Predictions of a model fitted to DFT (not first-principles results)

* ordered K0.5Rb0.5EuClF2 (space group Cc, No. 9): ML-r2SCAN+rVV10 density-of-states mass of conduction electrons 0.4 mₑ
* Li2ThTe3 (space group C2/m, No. 12): ML-r2SCAN+rVV10 density-of-states mass of conduction electrons 0.8 mₑ
* Ba2MnTiO6 (space group R-3m): ML-r2SCAN+U density-of-states mass of conduction electrons 11 mₑ
* Cd2HF3 (space group Cmcm, No. 63): ML-r2SCAN meta-GGA density-of-states mass of conduction electrons 0.4 mₑ
* SnSF2 (space group P21/m, No. 11): ML-r2SCAN+rVV10 density-of-states mass of conduction electrons 0.6 mₑ
* Na4CuAuP2 (space group C2/m, No. 12): ML-r2SCAN meta-GGA density-of-states mass of conduction electrons 0.5 mₑ
* FePoBr6 (space group P-1, No. 2): ML-r2SCAN+U+rVV10 density-of-states mass of conduction electrons 3 mₑ
* Zn3Ni2Al4O12 (space group C2/c, No. 15): ML-r2SCAN+U density-of-states mass of conduction electrons 3 mₑ
* Cd3AsBr2Cl (space group P4/mmm, No. 123): ML-r2SCAN+rVV10 density-of-states mass of conduction electrons 0.19 mₑ
* NaVO3 (space group R3c): ML-r2SCAN+rVV10 density-of-states mass of conduction electrons 9 mₑ
* CoNa3O6 (space group Cmmm, No. 65): ML-r2SCAN+U density-of-states mass of conduction electrons 5 mₑ
* Sr3In2N4 (space group C2/c, No. 15): ML-r2SCAN meta-GGA density-of-states mass of conduction electrons 0.19 mₑ
* LaSmO2Se (space group P3m1): ML-r2SCAN meta-GGA density-of-states mass of conduction electrons 1.4 mₑ
* Sr2InGaO5 (space group Cmc21, No. 36): ML-r2SCAN meta-GGA density-of-states mass of conduction electrons 0.3 mₑ
* Ta3TeBr7 (space group Cm): ML-r2SCAN+rVV10 density-of-states mass of conduction electrons 4 mₑ
* NIn4VAs2O7 (space group P21/c, No. 14): ML-r2SCAN+U density-of-states mass of conduction electrons 2.6 mₑ
* Ge11H15ClN4 (space group P21, No. 4): ML-r2SCAN+rVV10 density-of-states mass of conduction electrons 2.6 mₑ
* CaGa2Te4 (space group I422): ML-r2SCAN+rVV10 density-of-states mass of conduction electrons 0.22 mₑ
* KUBr6 (space group R-3, No. 148): ML-r2SCAN+rVV10 density-of-states mass of conduction electrons 11 mₑ
* C6H4B2Cl6As2Se (space group C2/c): ML-r2SCAN+rVV10 density-of-states mass of conduction electrons 4 mₑ
* MgFe3W4S12 (space group Pnma): ML-r2SCAN+U density-of-states mass of conduction electrons 5 mₑ
* C6H10ZnN8O6 (space group P-1, No. 2): ML-r2SCAN+rVV10 density-of-states mass of conduction electrons 9 mₑ
* Sn2PoSe6 (space group C2/m, No. 12): ML-r2SCAN+rVV10 density-of-states mass of conduction electrons 0.6 mₑ
* Si3GeS7O2 (space group P-1, No. 2): ML-r2SCAN+rVV10 density-of-states mass of conduction electrons 2.2 mₑ